Neural-network predictions for possibly hypothetical materials.

BaZnF4(010) with a Ti(0001) overlayer by ML-r2SCAN+rVV10 (remark: this method failed a lab check) -> work of separation 1.25 J/m^2